Surrogate-model predictions

Fd-3m YPt2(100) covered by Im-3m Na(100) was studied in ML-estimated r²SCAN+rVV10, where its work of interfacial separation equals 1.34 J m⁻².
Pnma LaInO3(001) covered by I-42d AgAlS2(101) was studied in ML-estimated r²SCAN+rVV10, where its work of interfacial separation equals 1.72 J m⁻².
Within ML-estimated r²SCAN+rVV10, R-3m KErS2(10-14) covered by Fm-3m Li2Se(110) is found to have a work of interfacial separation of 0.6 J m⁻².
Within ML-estimated r²SCAN+rVV10, P213 CoSi(100) covered by P4/mmm TaRu(110) is found to have a work of interfacial separation of 4.54 J m⁻².
Within ML-estimated r²SCAN+rVV10, Pm-3m HfRu(110) on P4/mmm TaRu(110) is found to have a work of interfacial separation of 5.01 J m⁻².
Within ML-estimated r²SCAN+rVV10, Cmc21 Si2N2O(010) on P63/mmc GaSe(0001) is found to have a work of interfacial separation of 0.28 J m⁻².
Within ML-estimated r²SCAN+rVV10, P42/nmc Nb4O5(201) covered by P-3m1 PtSe2(0001) is found to have a work of interfacial separation of 1.17 J m⁻².
F-43m BeS(100) covered by F-43m ZnS(100) was studied in ML-estimated r²SCAN+rVV10, where its work of interfacial separation equals 1.11 J m⁻².
Amm2 BaTiO3(010) covered by I-4 Zr3Te(110) was studied in ML-estimated r²SCAN+rVV10 (remark: this method failed a lab check: work of separation), where its work of interfacial separation equals 2.41 J m⁻².
Within ML-estimated r²SCAN+rVV10, Fm-3m Co2MnGa(111) covered by P63/mmc WB2(0001) is found to have a work of interfacial separation of 5.36 J m⁻².
Within ML-estimated r²SCAN+rVV10, Pm-3m MgAu(110) covered by Fm-3m Co2FeAl(110) is found to have a work of interfacial separation of 2.87 J m⁻².
P21/c Pb2O3(100) covered by Cmcm YGe(001) was studied in ML-estimated r²SCAN+rVV10 (remark: this method failed a lab check: work of separation), where its work of interfacial separation equals 2.17 J m⁻².